Surrogate-model predictions

Crystal & Symmetry & System & Theory & Remark & Result \\
\hline
ordered Hf0.5Zr0.5O2 & Pc & La–C defect pair (La_Hf–C_Zr), atomically ordered alloy & ML-estimated HSE06 hybrid DFT & shallow levels aren't counted & (+1/0) level relative to the valence band maximum 0.92 eV \\
wurtzite gallium mononitride & - & O–Cu defect pair (O_i–Cu_i) & ML-estimated HSE06 hybrid DFT & shallow levels aren't counted & (+1/-1) level relative to the valence band maximum 2.18 eV \\
alpha-Al2O3 & R-3c & Re on Al's site next to Si on Al's site & ML-estimated HSE06 hybrid DFT & shallow levels aren't counted & (+5/+4) level relative to the valence band maximum 0.26 eV \\
monoclinic hafnium(IV) oxide & P21/c & Na–N defect pair (Na_i–N_i) & ML-estimated HSE06 hybrid DFT & shallow levels aren't counted & (+4/+3) level relative to the valence band maximum 0.92 eV \\
cubic cadmium(II) telluride & - & I–Hf defect pair (I_Te–Hf_Cd) & ML-estimated HSE06 hybrid DFT & shallow levels aren't counted & (+3/+1) level relative to the valence band maximum 0.98 eV \\
w-aluminium nitride & - & Cr–Si defect pair (Cr_i–Si_Al) & surrogate HSE06 hybrid DFT & shallow levels aren't counted & (+4/+3) level relative to the valence band maximum 0.08 eV \\
beta-gallium sesquioxide & C2/m & W–Ti defect pair (W_Ga–Ti_Ga) & ML-estimated HSE06 hybrid DFT & shallow levels aren't counted & (+2/+1) level relative to the valence band maximum 3.17 eV \\
diamond (carbon) & - & Sb–Ge defect pair (Sb_C–Ge_C) & surrogate HSE06 hybrid DFT & shallow levels aren't counted & (+2/+1) level relative to the valence band maximum 0.11 eV \\
C-type yttrium sesquioxide & - & Fe–As defect pair (Fe_Y–As_Y) & ML-predicted HSE06 hybrid DFT & shallow levels aren't counted & (+2/+1) level relative to the valence band maximum 2.55 eV \\
zircon-type ZrSiO4 & - & Be–Fe defect pair (Be_i–Fe_Si) & estimated HSE06 hybrid DFT & shallow levels aren't counted & (0/-2) level relative to the valence band maximum 5.9 eV \\
alpha-quartz silicon(IV) oxide & - & F–Sc defect pair (F_i–Sc_Si) & surrogate HSE06 hybrid DFT & shallow levels aren't counted & (-1/-2) level relative to the valence band maximum 3.43 eV \\
wurtzite ZnO & P63mc & As on O's site next to Hf on Zn's site & ML-estimated HSE06 hybrid DFT & shallow levels aren't counted & (+3/+2) level relative to the valence band maximum 0.06 eV \\